Approximate values from a learned model

ML-r2SCAN run on BPtSc (P-62m, #189), neutral boron vacancy (VB), B-rich finished: E_f = 0.47 eV
ML-r2SCAN+rVV10 run on niobium zirconium yttrium oxide glass (Zr/(Nb+Zr+Y) = 0.4, Y/(Nb+Zr+Y) = 0.08) (remark: a learned potential made the glass) finished: formation energy E_f = -3.23 eV per atom
ML-HSE06 run on F4Fe4Mo3O16Se (P-1, #2) finished: electronic dielectric constant = 3.78
ML-r2SCAN+rVV10 run on Br3Cl6Ga2In2K3 (P2/m, #10) finished: conduction-band effective mass = 0.77 m_e
ML-RPBE run on CaGe2P4Zn (105) (I-4, #82) finished: E_ads(O) from RPBE = -0.44 eV
ML-r2SCAN run on CeCr2Cu2S9Zn3 (P-1, #2) finished: effective mass (holes) = 2.95 m_e
ML-HSE06 run on Ga5LaO18Ta2Te2 (Pbcn, #60) finished: estimated band-gap energy = 4.47 eV
ML-r2SCAN run on Ag2AtF·H2O (101) (P2_1, #4), from the bulk band edges finished: ionization potential (IP) = 5.44 eV
ML-r2SCAN+rVV10 run on Sc5Si3 (10-10) (P6_3/mcm) grown on CuSbS2 (001) (Pnma) (remark: this method failed a lab check) finished: interface separation energy = 3.01 J/m2
ML-HSE06 run on CsCu3Na2P2 (P-6, #174) finished: estimated band-gap energy = 1.04 eV
ML-r2SCAN run on HfLa2O5 (Cmc2_1, #36) finished: electronic dielectric constant = 3.87
ML-r2SCAN run on PtScSn2 (I4/mmm, #139) finished: enthalpy of formation = -0.67 eV per atom